Predictions of a model fitted to DFT for real and hypothetical materials:

Calculations on the H-terminated diamond(111)–Sn interface with ML-r2SCAN with HSE06 band edges (remark: this method failed a lab check) yield a Schottky barrier height for electrons of 4.85 eV.

With ML-r2SCAN with HSE06 band edges, we obtain for the Si(100)–HfCo2 interface (remark: this method failed a lab check) a Schottky barrier height for electrons of 0.42 eV.

With ML-r2SCAN with HSE06 band edges, we obtain for the InP(110)–ZrRh3 interface (remark: this method failed a lab check) a Schottky barrier height for electrons of 0.37 eV.

Calculations on the AlGaN2(0001)–Pt2Ga3 interface with ML-r2SCAN with HSE06 band edges (remark: this method failed a lab check) yield a Schottky barrier height for electrons of 1.81 eV.

Calculations on PtSn4 on 4H-SiC(0001) with ML-r2SCAN with HSE06 band edges (remark: this method failed a lab check) yield a Schottky barrier height for electrons of 1.47 eV.

With ML-r2SCAN with HSE06 band edges, we obtain for the ZnO(0001)–InP3 interface (remark: this method failed a lab check) a Schottky barrier height for electrons of -0.30 eV.

Calculations on TiCu2Al on c-BN(001) with ML-r2SCAN with HSE06 band edges (remark: this method failed a lab check) yield a Schottky barrier height for electrons of 3.09 eV.

With ML-r2SCAN with HSE06 band edges, we obtain for the AlGaN2(10-10)–Pd2Ga interface (remark: this method failed a lab check) a Schottky barrier height for electrons of 2.20 eV.

Calculations on ScPt on AlGaAs2(110) with ML-r2SCAN with HSE06 band edges (remark: this method failed a lab check) yield a Schottky barrier height for electrons of 0.76 eV.

With ML-r2SCAN with HSE06 band edges, we obtain for Cu3Se2 on 6H-SiC(000-1) (remark: this method failed a lab check) a Schottky barrier height for electrons of 1.55 eV.

With ML-r2SCAN with HSE06 band edges, we obtain for Ca5Ge3 on AlGaN2(10-10) (remark: this method failed a lab check) a Schottky barrier height for electrons of 1.94 eV.

Calculations on the InGaP2(001)–Be5Au interface with ML-r2SCAN with HSE06 band edges (remark: this method failed a lab check) yield a Schottky barrier height for electrons of 0.80 eV.

With ML-r2SCAN with HSE06 band edges, we obtain for the InAs(100)–NbRh3 interface (remark: this method failed a lab check) a Schottky barrier height for electrons of -0.27 eV.

Calculations on the 6H-SiC(000-1)–BeCu interface with ML-r2SCAN with HSE06 band edges (remark: this method failed a lab check) yield a Schottky barrier height for electrons of 1.75 eV.

Calculations on the GaN(0001)–PtGa2 interface with ML-r2SCAN with HSE06 band edges (remark: this method failed a lab check) yield a Schottky barrier height for electrons of 1.09 eV.

With ML-r2SCAN with HSE06 band edges, we obtain for Zr3Co on β-Ga2O3(-201) (remark: this method failed a lab check) a Schottky barrier height for electrons of -0.25 eV.